Estimates, from a fitted model

Columns: ML-estimated lattice parameter a [Å]; ML-estimated enthalpy of formation [eV/atom]; ML-estimated temperature of fusion [K]; ML-estimated incompressibility [GPa]; ML-estimated total thermal conductivity [W m⁻¹ K⁻¹]
Cu2PtZn [P4/mmm], 3.642 -0.28 1308 165 90
Co2W3N [P4132], 6.82 -0.12 1960 356 4.9
Cu0.13Zn0.87Sb2Se4 [Fd-3m], 9.60 -0.39 908 38.4 0.8
Ta3Au0.83Pd0.17 [Pm-3n], 5.400 -0.10 2258 226 10
Mg7Pt3 [Im-3m], 8.09 -0.61 1272 75 53
SrBi2 [Fd-3m], 8.23 -0.67 1047 40.7 11
K8CeSi6O18 [R-3m], 9.20 -2.88 1335 55 2.4
AgPN2 [R-3m], 4.708 -0.21 1282 184 4.7
Se5O4F22 [I41/a], 7.83 -1.48 223 9.2 1.2
NdAl4B2Au [R-3m], 4.531 -0.47 1567 119 29
Yb2MnGa6 [Fm-3m], 5.559 -0.45 1193 74 21
ReHN4O4 [P31], 7.79 -0.47 408 13.6 1.8
GdSi5 [P6/mmm], 7.01 -0.22 1302 92 13
Na3NbS4 [P-421c], 7.55 -1.27 1071 24.8 1.2
Fe0.153Se2Zn0.017Zr [P-3m1], 4.232 -1.42 1591 45.4 2.4
Rb2CsGaF6 [R-3m], 8.06 -3.07 1082 31.0 1.1
K2Hf3OH12 [R-3m], 5.224 -0.62 1045 40.4 2.7
Sc3V2Sn2.7Al15.3 [Fd-3m], 9.15 -0.35 1372 96 12
Pr0.9Ce0.1Co2Sn [Fm-3m], 6.92 -0.42 1484 100 6.8
Cs2Si0.95Pd0.05F6 [Fm-3m], 10.12 -3.28 785 16.3 1.0
K3RhO8 [I-42m], 7.79 -1.03 769 31.9 1.8
Ce5Zn3 [P4/ncc], 8.00 -0.25 883 31.8 4.7
Sr2TiMnSe6 [Pm-3m], 7.47 -1.44 1284 51 0.64
Ba2CoFeO5 [Pm-3m], 4.696 -2.24 1743 99 2.6
K2Na0.92Li0.08AuI6 [Fm-3m], 10.68 -0.97 621 12.8 0.39
Rb2KGaF6 [P-3m1], 7.32 -3.09 1199 36.3 1.6
K2AgYCl6 [Fm-3m], 10.83 -2.12 849 23.5 0.62
TbHSe [Fm-3m], 4.205 -1.58 1810 87 3.8
HfCrMo [Fd-3m], 7.13 -0.04 2260 192 35
CsSmSe2 [R-3m], 4.320 -2.00 1699 37.3 1.6
MoHg(SeCN)4 [I-4], 12.35 0.30 543 12.4 1.7
CeIr3B0.13Si0.87 [P4mm], 5.497 -0.82 1958 189 4.2